Estimated by a model fitted to DFT

tetragonal FePt(001)/zircon-type HfSiO4(101) interface by ML-r²SCAN+rVV10 (remark: this method failed a lab check: work of separation) → work of separation W_sep 1.68 J m-2
SiC(10−10) (4H structure)/Rh(111) interface by ML-r²SCAN+rVV10 (remark: this method failed its lab check) → work of separation W_sep 3.79 J m-2
L12 Ni3Si(111)/cubic ScF3(100) interface by ML-r²SCAN+rVV10 (remark: this method failed a lab check: work of separation) → work of separation W_sep 0.43 J m-2
Im-3m V(100) on P-4m2 HgCdTe2(100) [zincblende (110)] by ML-r²SCAN+rVV10 (remark: this method failed a lab check: work of separation) → work of separation W_sep 2.16 J m-2
ZrN(110) (rock salt type)/Rh(001) interface by ML-r²SCAN+rVV10 (remark: this method has passed no lab check, and failed one on pairs that react) → work of separation W_sep 4.58 J m-2
I4/mcm Mo2B(211) on F-43m NiMnSb(100) by ML-r²SCAN+rVV10 → work of separation W_sep 3.68 J m-2
I4/mcm SrS2(100) on R-3m KPrO2(10-14) by ML-r²SCAN+rVV10 → work of separation W_sep 0.58 J m-2
tetragonal WSi2(001)/rock-salt HgPo(110) interface by ML-r²SCAN+rVV10 → work of separation W_sep 1.64 J m-2
cubic LaNi2(111)/β-Mg2Si(110) interface by ML-r²SCAN+rVV10 (remark: this method failed a lab check: work of separation) → work of separation W_sep 1.83 J m-2
rhombohedral ZnSnF6(11-20)/orthorhombic PbO(100) interface by ML-r²SCAN+rVV10 → work of separation W_sep 0.39 J m-2
cubic Ta3Al2C(110)/L21 Co2MnGe(110) interface by ML-r²SCAN+rVV10 → work of separation W_sep 4.06 J m-2
B2 TbMg(100)/tetragonal Pb2ZrTiO6(110) [perovskite (100)] interface by ML-r²SCAN+rVV10 (remark: this method failed a lab check: work of separation) → work of separation W_sep 2.72 J m-2